According to ML-HSE06 with spin-orbit coupling where it matters, over all directions, CaGaF5 [P21/m] (carriers: electrons) has an electron effective mass of 0.6 electron masses.
According to ML-r2SCAN+U, tetragonal NiFeWO₄ [P4₁22] has an electron effective mass of 5 electron masses.
According to ML-DFT (r2SCAN), rhombohedral Co₃MnO₈(101̄4) surface [R3̄m] has an ionization energy of 6.6 eV.
According to ML-DFT (r2SCAN), amorphous Al₁₁.₉La₁₁.₆Ta₆.₉Si₅.₈O₆₃.₉ (remark: a learned potential made the glass) has an estimated gap with tail states of 4.2 eV.
At the ML-r2SCAN+rVV10 with HSE06 band edges level, a film of orthorhombic YF₃(101) on orthorhombic Y₃TaO₇(110) shows a valence offset (film less substrate) of -3.4 eV.
At the ML-r2SCAN on a learned potential's paths level, Cuᵢ migration in rhombohedral LiCu₂Al₄ [R3̄m] (path: the easiest) shows a migration barrier of 0.5 eV.
At the ML-hybrid DFT (HSE06) level, amorphous Si61Ta29Sc10 oxide (remark: a learned potential made the glass) shows an estimated gap with tail states of 5.2 eV.
At the ML-hybrid DFT (HSE06) level, a Va_K center in monoclinic KSbSe₂ [Cc] (remark: further charges may be stable) shows a transition level above valence band (+1/0) of 0.3 eV.